Properties predicted by machine learning for possibly hypothetical materials

When Sr4TeSO2 (space group No. 38) is calculated with ML-r²SCAN, the Eg (r2SCAN, no SOC) is 2.29 eV.
When Rb3IO5 (space group No. 71) is calculated with ML-r²SCAN, the Eg (r2SCAN, no SOC) is 2.35 eV.
When PaPtTlS3 (space group No. 63) is calculated with ML-r²SCAN, the Eg (r2SCAN, no SOC) is 0.75 eV.
When AlNbO4 (space group P2/c) is calculated with ML-r²SCAN, the Eg (r2SCAN, no SOC) is 3.65 eV.
When TiHf7O16 (space group No. 1) is calculated with ML-r²SCAN, the Eg (r2SCAN, no SOC) is 3.42 eV.
We ran ML-r²SCAN on Al2GeSe4 (space group No. 12) and found that its Eg (r2SCAN, no SOC) is 0.83 eV.
We ran ML-r²SCAN on Be3LiNaSiSeO9 (space group No. 2) and found that its Eg (r2SCAN, no SOC) is 3.95 eV.
When Na3Cs2H5 (space group No. 12) is calculated with ML-r²SCAN, the Eg (r2SCAN, no SOC) is 3.38 eV.
We ran ML-r²SCAN on C28H32NiN2O4Ta2S4 (space group No. 2) and found that its Eg (r2SCAN, no SOC) is 1.83 eV.
When Bi3AlSe6 (space group Cmc21) is calculated with ML-r²SCAN, the Eg (r2SCAN, no SOC) is 1.36 eV.
When Al5ScMg3S8O4 (space group No. 2) is calculated with ML-r²SCAN, the Eg (r2SCAN, no SOC) is 3.17 eV.
We ran ML-r²SCAN on wurtzite-stannite copper magnesium tin sulfide and found that its Eg (r2SCAN, no SOC) is 0.64 eV.
We ran ML-r²SCAN on K3BiCr2O6 (space group P2) and found that its Eg (r2SCAN, no SOC) is 1.83 eV.
We ran ML-r²SCAN on BiAgNa2 (space group No. 63) and found that its Eg (r2SCAN, no SOC) is 0.69 eV.
When ZnCr2O7 (space group P21) is calculated with ML-r²SCAN, the Eg (r2SCAN, no SOC) is 2.62 eV.
We ran ML-r²SCAN on Sb2Zn2O7 (space group No. 2) and found that its Eg (r2SCAN, no SOC) is 1.72 eV.